Surrogate-model predictions

- hexagonal Co (0001) deposited on Zr (10-11): ML-estimated r2SCAN+rVV10 W_sep 4.33 J/m^2